compound & symmetry & case & theory & remark & formation energy with Fermi level at valence band top (charge +1) [eV] \\
\hline
Zr$_3$SnO$_8$ & P1, no. 1 & point defect $\mathrm{Sb_{Sn}}$, in the growth that favours it most & ML-r2SCAN with HSE06 band edges & further charges may be stable & -3.14 \\
Al$_4$SrO$_7$ & Pmn2$_1$, no. 31 & point defect $\mathrm{F_{O}}$, in the growth that favours it most & ML-r2SCAN with HSE06 band edges & further charges may be stable & -3.76 \\
Ag3PS4 & Pmn21 & N on S's site, in the growth that favours it most & ML-r2SCAN with HSE06 band edges & further charges may be stable & 3.01 \\
In$_2$CuAgS$_4$ & I$\bar{4}$2m, no. 121 & point defect $\mathrm{Mn_{Cu}}$, in the growth that favours it most & ML-r2SCAN with HSE06 band edges & further charges may be stable & -0.72 \\
RbSn$_2$P$_3$O$_{12}$ & R$\bar{3}$, no. 148 & point defect $\mathrm{H_{i}}$, in the growth that favours it most & ML-r2SCAN with HSE06 band edges & further charges may be stable & -2.22 \\
BaGe$_2$P$_2$ & P4$_2$mc, no. 105 & point defect $\mathrm{As_{P}}$, in the growth that favours it most & ML-r2SCAN with HSE06 band edges & further charges may be stable & 0.38 \\
Sr2V2O7 & Pmmm & Sr on V's site, in the growth that favours it most & ML-r2SCAN with HSE06 band edges & further charges may be stable & 3.30 \\
chalcopyrite BeSnP$_{2}$ & - & substitutional Ag on the Be site, in the growth limit that most favours this defect & ML-r2SCAN with HSE06 band edges & further charges may be stable & 1.51 \\
ZnHgTe$_2$ & Cm, no. 8 & point defect $\mathrm{V_{Te}}$, in the growth that favours it most & ML-r2SCAN+rVV10 with HSE06 band edges & further charges may be stable & 1.51 \\
BeP$_2$ & C2/c, no. 15 & point defect $\mathrm{H_{i}}$, in the growth that favours it most & ML-r2SCAN with HSE06 band edges & further charges may be stable & 1.24 \\
Ir$_3$Er$_2$S$_6$N$_3$ & P2$_1$3, no. 198 & point defect $\mathrm{V_{S}}$, in the growth that favours it most & ML-r2SCAN with HSE06 band edges & further charges may be stable & 1.39 \\
ZrSiO$_4$ & I4$_1$/amd, no. 141 & point defect $\mathrm{F_{O}}$, in the growth that favours it most & ML-r2SCAN with HSE06 band edges & further charges may be stable & -3.32 \\
ZrSe$_2$O$_6$ & P2$_1$/c, no. 14 & point defect $\mathrm{V_{Zr}}$, in the growth that favours it most & ML-r2SCAN with HSE06 band edges & further charges may be stable & 4.78 \\
SrMg(CO3)2 & R-3 & Yb on Mg's site, in the growth that favours it most & ML-r2SCAN with HSE06 band edges & further charges may be stable & -2.35 \\
tetragonal Bi$_{2}$ClErO$_{4}$ & P4/mmm, no. 123 & nitrogen substituting for oxygen, in the growth limit that most favours this defect & ML-r2SCAN with HSE06 band edges & further charges may be stable & 2.61 \\
tetragonal Ag$_{2}$BeGeS$_{4}$ & I-4, no. 82 & hydrogen interstitial, in the growth limit that most favours this defect & ML-r2SCAN with HSE06 band edges & further charges may be stable & 0.25 \\